Estimates, from a fitted model

ML-estimated bandgap [eV]:
CaICl = 6.29
Cs0.2K0.8Sn2Br5 = 3.15
Pb0.9Sn0.1Cl2 = 4.12
cubic Cs2LiNdBr6 (Fm-3m, no. 225) = 5.52
Nd2CBr2 = 0.51
BaSiAg2Se4 = 1.79
KH3Mn2O3 = 3.57
CuVClO = 1.71
Cs2IrI5Br = 1.48
TiCo6Se9 = 0.06
SrBaAl2Si2N6 = 4.25
monoclinic Mo0.02Ir1.98GeSe5 (P21/m, no. 11) = 0.90
Ag2IrS3 = 0.81
Ag1.96Li0.04BiI5 = 1.77
trigonal Sr0.8Ba0.2Zn2P2 (P-3m1, no. 164) = 1.32
LaGeRhO5 = 2.49